Surrogate-model predictions

estimated r2SCAN+rVV10 predicts that P63/mmc Ta2GaC(0001) on R-3c LaAlO3(11-20) (remark: this method failed a lab check: work of separation) has a work of separation of 2.03 J/m2. estimated r2SCAN+rVV10 predicts that an orthorhombic NiGe(101)/rhombohedral Sr$_2$NBr(0001) stack (remark: this method failed a lab check: work of separation) has a work of separation of 0.41 J/m2. estimated r2SCAN+rVV10 predicts that P42/mnm V8N(100) on Pm-3m SrTl(100) has a work of separation of 2.65 J/m2. estimated r2SCAN+rVV10 gives Immm Nb3B4(001) on C2/c Y2GeO5(20-1) (remark: this method failed a lab check: work of separation) a work of separation of 2.27 J/m2. estimated r2SCAN+rVV10 gives a C40 TaGe$_2$(10$\bar{1}$0)/cubic BaSnO$_3$(110) stack (remark: this method failed a lab check: work of separation) a work of separation of 2.46 J/m2. estimated r2SCAN+rVV10 predicts that I4/m Ti4O5(100) on I4/m Nb4N5(100) has a work of separation of 4.09 J/m2. estimated r2SCAN+rVV10 gives a hexagonal FeSn(10$\bar{1}$0)/orthorhombic PtGe(101) stack a work of separation of 1.9 J/m2. estimated r2SCAN+rVV10 predicts that a cubic TaC(100)/orthorhombic CsCuO(100) stack (remark: this method failed a lab check: work of separation) has a work of separation of 1.05 J/m2. estimated r2SCAN+rVV10 gives a tetragonal TaO$_2$(101)/TiO$_2$(101) [I4$_1$/amd] stack (remark: this method failed a lab check: work of separation) a work of separation of 1.97 J/m2. estimated r2SCAN+rVV10 gives a cubic SrSe(100)/cubic ZnAl$_2$O$_4$(100) stack a work of separation of 1.2 J/m2. estimated r2SCAN+rVV10 predicts that Cmcm ZrGe2(010) on F-43m GaP(111)B (remark: this method failed a lab check: work of separation) has a work of separation of 1.9 J/m2. estimated r2SCAN+rVV10 gives Fm-3m LaSb(100) on Fd-3m LaRu2(111) a work of separation of 1.49 J/m2. estimated r2SCAN+rVV10 gives a hexagonal CaP(10$\bar{1}$0)/cubic Ge(100) stack a work of separation of 1.62 J/m2. estimated r2SCAN+rVV10 predicts that scheelite-type HfGeO$_4$(112) with a Zn(0001) overlayer (remark: this method failed a lab check: a work of adhesion's change between two substrates) has a work of separation of 1.08 J/m2. estimated r2SCAN+rVV10 gives C2/m Ni3Sn4(100) on Cmcm BaPd(111) a work of separation of 2.15 J/m2. estimated r2SCAN+rVV10 gives I4/mcm Mo5Si3(101) on Fdd2 PtF4(100) (remark: this method failed a lab check: work of separation) a work of separation of 2.77 J/m2.